Compound  Symmetry  Method  Result
KYZn2Pb2  P-3m1  ML-r²SCAN  plasma frequency 2.13 eV
Zr3SiN2  P63/mmc  ML-r²SCAN, from the Fermi surface  mean plasma frequency 3.77 eV
Ta3Nb6Pt  P21/m  ML-r²SCAN  plasma frequency 3.65 eV
Y2GaCu  Fm-3m  ML-r²SCAN  plasma frequency 3.54 eV
FePd3  I4/mmm  ML-r²SCAN  plasma frequency 5.21 eV
In9Cu3SbAs3Pd2  P-62m  ML-r²SCAN  plasma frequency 4.33 eV
Ca2Ga4InAl3  P-4m2  ML-r²SCAN  plasma frequency 4.49 eV
ordered CrTe1.5Se0.5  C2/m  ML-r²SCAN+rVV10  plasma frequency 3.15 eV
Ti2CuSi2  C2/m  ML-r²SCAN  plasma frequency 2.85 eV
Ag3MnN4  I-42m  ML-r²SCAN  plasma frequency 2.72 eV
CrCd9Nb2  P4/mmm  ML-r²SCAN  plasma frequency 3.50 eV
ordered Pd2Zn0.5Mg0.5  C2/m  ML-r²SCAN  plasma frequency 6.04 eV